# Output of a DFT surrogate

non-crystalline Sr17.7Al11.6Ta10.8O55.1N4.8 | ML-r²SCAN+rVV10 (remark: a learned potential made the glass) | modulus of elasticity: 74 GPa
PtMg2Ge2 (space group I4/mmm) | ML-DFT-r2SCAN | intrinsic resistivity at 300 K: 26.5 micro-ohm cm
rhombohedral C2CeHf (10-14) (space group R-3m) | ML-DFT (LDA) | work function: 3.52 eV
cubic BP(110)/cubic PtAs2(100) heterointerface | ML-r²SCAN+rVV10 with HSE06 band edges | valence band offset of BP with respect to PtAs2: -0.27 eV
non-crystalline titanium-indium-selenium (18 at.% Ti, 18 at.% In and 64 at.% Se) | ML-r²SCAN+rVV10 (remark: a learned potential made the glass) | density (d): 4.94 g cm⁻³
monoclinic Ba6Rb2Zr3 (space group C2/m) | ML-r²SCAN+rVV10 | K0: 10.3 GPa
BaGa4CuAu4 (space group Pnma), (010) surface | ML-DFT-r2SCAN | γ_surf: 0.81 J/m^2
tetragonal AlCuSiTe4 (space group I-4), T/K = 300 | ML-r²SCAN+rVV10 | κL (isotopically pure): 6.0 W/mK
tetragonal Ti5Si4(001) on top of trigonal BiPO4(10-10) | ML-r²SCAN+rVV10 (remark: this method failed a lab check) | work of interfacial separation: 1.94 J/m^2
tetragonal Br7Cs2Mn2Rb (space group I4/mmm) | ML-r²SCAN+U+rVV10 | CBM effective mass: 0.48 m0
RuAl(110) on TiO2-ended SrTiO3(001) (cubic perovskite structure) | ML-r²SCAN+rVV10 with HSE06 band edges | Schottky barrier height for electrons: 0.33 eV
monoclinic AsNiS3 (space group C2/m) | ML-DFT-r2SCAN | hole eff. mass: 1.70 m0
amorphous SiO2–HfO2 dielectric stack incorporating a layer of Li–Yb–O with cation fractions of 50% Li and 50% Yb | ML-DFT-r2SCAN (remark: a learned potential made the glass; this method failed a lab check; the HfO2 is largely crystalline) | threshold voltage shift ΔVth: -0.653 V
trigonal Ba5O9Pt2 (space group P321), C substituting for O (CO) | ML-DFT-HSE06 (remark: further charges may be stable) | (0/+1) donor level above the valence band: 0.89 eV
orthorhombic CaCl2(010) with a tetragonal TiAl3(001) overlayer | ML-r²SCAN+rVV10 with HSE06 band edges (remark: this method failed a lab check) | Schottky barrier height for electrons: 2.51 eV
Fe2B2O5 (space group P1) | ML-DFT-HSE06 | high-frequency dielectric constant: 3.20
non-crystalline tungsten-antimony-boron-sulfur (26 at.% W, 22 at.% Sb, 9 at.% B and 43 at.% S) | ML-r²SCAN with HSE06's shift (remark: a learned potential made the glass; this method failed a lab check) | predicted Tauc band gap: 1.56 eV
trigonal Br6Na3Sc (space group P-31c), C in an interstitial position (C_i) | an ML model of the study of a defect (r²SCAN+rVV10, against HSE06's band edges) (remark: further charges may be stable) | defect formation energy for a midgap Fermi level, minimized over the allowed atomic chemical potentials: 4.73 eV
hexagonal C2Hf4InP (space group P-6m2), paired P-on-Hf and Hf-on-P antisites, charge: 0 | ML-DFT-r2SCAN | close anti-site pair energy: 7.53 eV
non-crystalline Al12.6Si12.2Sr11.8Ti2.8O60.6 | ML-DFT-r2SCAN (remark: a learned potential made the glass) | predicted Eg including tail states: 3.70 eV
cubic CdTe(110) with a hexagonal WB2(0001) overlayer | ML-r²SCAN+rVV10 with HSE06 band edges (remark: this method failed a lab check) | Schottky barrier height for electrons: -0.12 eV
Ag2AlBO4 (space group P-42m), (001) surface, from the bulk band edges | ML-DFT-HSE06 | valence band maximum below the vacuum level: 4.99 eV
rhombohedral GeMg2V2 (space group R-3m) | ML-r²SCAN, from the Fermi surface | average plasma frequency: 3.18 eV
orthorhombic Dy2GeO5 (space group Cmcm), paired Dy-on-Ge and Ge-on-Dy antisites, charge: 0 | ML-DFT-r2SCAN | close anti-site pair energy: 2.11 eV